Estimates, from a fitted model

Each compound, then its ML-estimated mean atomic volume [Å³ per atom]
ErCoGe (erbium cobalt germanide) is 17.20
CdInGe2BiO8 is 13.53
BaSmAuSe3 (barium samarium gold selenide) is 26.9
TlV2HO7 is 13.26
Ba3Co10S17Cl2 is 19.18
Cr2Cu0.29Hg0.71S4 is 18.62
Lu-Y compound LuY is 31.0
Gd-Ir-Ga compound GdIrGa (P-62m) is 19.21
Tm-La-Zn compound Tm0.05La0.95Zn11 is 16.32
BaYCuS3 (barium yttrium copper sulfide) is 23.0
TeS is 27.7
Ba4PrB2BrO8 is 17.89
Sr3Y2Co4O12 (strontium yttrium cobalt oxide) is 11.99
TiRuC3O5 is 14.82
NaSr3CoW5O20 is 13.17
P21/c NaBiAs2H2CO7 is 12.88
Sr3B3Pb2ClO9 is 15.15
La1.9Sr0.1MnNiO6Pb0.1 is 11.77
orthorhombic GdCoO3 is 10.53
I41/a Te5O6 is 17.56
ReTeC4Cl9O3 is 23.8
Cs3Tb1.5Er0.5Br9 (cesium terbium erbium bromide) is 36.7
Lu7Te2V2 is 25.2
Sr3NdCrO6 (strontium neodymium chromium oxide) is 14.52
AgGdS2O8 is 12.83
Pr-Ga-Co compound Pr7Ga7Co6 is 20.0
Sr-Cd-Ga compound SrCdGa3 is 22.2
CsY2RuO6 (cesium yttrium ruthenium oxide) is 14.91
SrBi2S3Cl2 is 25.8
C2/m TlGa5Se8 is 25.9
Pb0.8Sr0.2Hf0.475Ti0.525O3 is 13.28
CSiSeH2O3F3 is 13.64